Surrogate-model predictions for known or invented materials (not simulated directly)

Calculations on melt-quenched amorphous Zn63Ca26Hf11 (at.%, density 2.637 g/cm³) with ML-r2SCAN+rVV10 (remark: a learned potential made the glass) yield a formation energy of 0.00 eV atom⁻¹.
With ML-r2SCAN+rVV10, we obtain for amorphous Hf74Y26 oxide (remark: a learned potential made the glass) a formation energy of -3.77 eV atom⁻¹.
Calculations on melt-quenched amorphous Ti71Ta29 (at.%) with ML-r2SCAN (remark: a learned potential made the glass) yield a formation energy of 0.14 eV atom⁻¹.
Calculations on glassy (HfO2)0.802(Al2O3)0.102(La2O3)0.096 with ML-r2SCAN+rVV10 (remark: a learned potential made the glass) yield a formation energy of -3.68 eV atom⁻¹.
Calculations on glassy (HfO2)0.678(TiO2)0.23(Al2O3)0.093 with ML-r2SCAN+rVV10 (remark: a learned potential made the glass) yield a formation energy of -3.57 eV atom⁻¹.
Calculations on amorphous B40C40N20 at 2.970 g/cm³ with ML-r2SCAN+rVV10 (remark: a learned potential made the glass) yield a formation energy of 0.01 eV atom⁻¹.
Calculations on amorphous Co66Si14B13La7 with ML-r2SCAN (remark: a learned potential made the glass) yield a formation energy of -0.10 eV atom⁻¹.
With ML-r2SCAN+rVV10, we obtain for glassy Ge15Te70S15 (at.%) (remark: a learned potential made the glass) a formation energy of 0.03 eV atom⁻¹.
With ML-r2SCAN+rVV10, we obtain for glassy Ti47Se53 (at.%) (remark: a learned potential made the glass) a formation energy of -1.05 eV atom⁻¹.
Calculations on glassy (SnO2)0.42(SiO2)0.29(ZnO)0.29 with ML-r2SCAN+rVV10 (remark: a learned potential made the glass) yield a formation energy of -2.07 eV atom⁻¹.
Calculations on amorphous C47Si34H19 at 2.383 g/cm³ with ML-r2SCAN+rVV10 (remark: a learned potential made the glass) yield a formation energy of 0.15 eV atom⁻¹.
Calculations on amorphous Nb51Hf29La20 oxide with ML-r2SCAN+rVV10 (remark: a learned potential made the glass) yield a formation energy of -3.30 eV atom⁻¹.